Approximate values from a learned model for possibly hypothetical materials:

When the (101) surface of Ni2P [P4] is calculated with ML-GGA-PBEsol, the E_vac − E_F is 5.00 eV.
We ran ML-r2SCAN+rVV10 on CuAu(101) on CaO(110) (rock salt structure) (remark: this method failed a lab check) and found that its work of interfacial separation per unit area is 1.38 J/m^2.
When Pnma NdScO3(100) on Imma MgB7(010) is calculated with ML-r2SCAN+rVV10 (remark: this method failed a lab check), the interface separation energy is 2.10 J/m^2.
We ran ML-GGA-PBEsol on the (331) surface of W3Re [Fm-3m] and found that its E_vac − E_F is 4.68 eV.
When LiLu2Te4 [R-3m] is calculated with ML-r2SCAN+rVV10, the estimated band gap is 0.00 eV.
We ran ML-r2SCAN+rVV10 with HSE06 band edges on Ni(001) on CaTiO3(001) (orthorhombic perovskite structure) and found that its E_c − E_F at the interface is 0.29 eV.
When amorphous Sb17Se52Si31 is calculated with ML-r2SCAN+D3 (remark: a learned potential made the glass), the E_form is -0.23 eV per atom.
We ran ML-r²SCAN on Ge1 Mg2 S4 [Pnma] (at 300 K) and found that its isotopically pure lattice thermal conductivity is 4.3 W/(m·K).
We ran ML-HSE06 on Cu1 O6 Sn1 Te1 [C2/c] and found that its estimated band gap is 3.40 eV.
We ran ML-r²SCAN on Ba2Co2O5 [P21] (at 300 K) and found that its isotopically pure lattice thermal conductivity is 1.74 W/(m·K).
We ran ML-r2SCAN+rVV10 on As1 Ca2 S2 [P63/mmc] and found that its plasma energy is 2.49 eV.
We ran ML-r2SCAN+rVV10 with HSE06 band edges on AlPO4 (10−12) with a Na (110) overlayer and found that its E_c − E_F at the interface is 1.50 eV.
We ran ML-r²SCAN on H9 Rb2 Re1 [P-62m] and found that its electron effective mass is 2.9 m0.
We ran ML-HSE06 on Ba1 Mo4 O12 Sr3 [P4/nmm] and found that its estimated band gap is 0.12 eV.
When AlAs1−xSbx (x = 0.5)/In0.875Al0.125As0.5625P0.4375 on a (001) InP substrate is calculated with ML-HSE06 with spin–orbit coupling (remark: this method failed a lab check), the conduction band offset of In0.875Al0.125As0.5625P0.4375 with respect to AlAs0.5Sb0.5 is -0.69 eV.
We ran ML-r²SCAN on B4 C2 La1 Th1 [P-3m1] and found that its plasma energy is 3.96 eV.
We ran ML-r²SCAN on Ti2CuAl5 [P4/mmm] and found that its plasma energy is 4.35 eV.
When the Ir (100)/single-layer Bi2Te3 contact is calculated with ML-r2SCAN+rVV10, the work of adhesion W_adh for rigid separation is 2.86 J/m^2.
When Sc on Cs's site in CsScSe2 [R3m] is calculated with ML-r2SCAN with HSE06 band edges (remark: further charges may be stable), the charge-state transition level (+1/0) referenced to the VBM is 1.82 eV.
We ran ML-r2SCAN+rVV10 on BL CaI2 (remark: this method failed a lab check) and found that its separation work is 0.163 J/m^2.
When a pair of Li_P and P_Li antisite defects in Li1 O3 P1 [P-1] (charge: 0) is calculated with ML-r²SCAN, the E_f (close antisite pair) is 4.16 eV.
When the ferroelectric orthorhombic HfO2 (110)/BaCu2O2 (001) interface is calculated with ML-r2SCAN+rVV10 with HSE06 band edges, the valence band offset of HfO2 with respect to BaCu2O2 is -1.91 eV.
When amorphous SiMgCaOxNy (Si:Mg:Ca = 69:22:9, O:N = 50:50) is calculated with ML-r2SCAN+rVV10 (remark: a learned potential made the glass), the Young's modulus of elasticity is 145 GPa.
When In7 Nb4 O28 Sn1 Ti4 [P-3] is calculated with ML-r2SCAN+U, the estimated band gap is 0.21 eV.
We ran ML-r2SCAN+rVV10 with HSE06 band edges on a Ti6O (0001) contact on BaNb2O6 (010) (remark: this method failed a lab check) and found that its E_c − E_F at the interface is 0.29 eV.
We ran ML-r²SCAN on the (100) face of Bi2 Fe4 Se9 [Pbam] (from the bulk band edges) and found that its ionization energy is 5.15 eV.
We ran ML-r2SCAN+rVV10 on ZrSe2 (0001)/GaAs (100), lattice match 2 (remark: this method failed a lab check) and found that its interface separation energy is 0.39 J/m^2.
When HfSn on 3C-SiC(110) is calculated with ML-r²SCAN, the interface energy is 1.56 J/m^2.
We ran ML-r²SCAN on Sb3Ni on amorphous HfO2 (remark: a learned potential made the glass; this method failed a lab check) and found that its WF_eff is 4.72 eV.
When Au2 Ca1 F9 K1 [P-1] is calculated with ML-r2SCAN, quasi-harmonic to first order, the mean linear thermal expansion coefficient at 300 K from r2SCAN is 25.4 10⁻⁶/K.
When Ag20 Mn2 O20 Ti3 [R32] is calculated with ML-r2SCAN+rVV10, the electron effective mass is 1.23 m0.
We ran ML-r²SCAN on a dilute Hf solute in Ru [P63/mmc] and found that its heat of solution with respect to the pure elemental solute is -0.52 eV.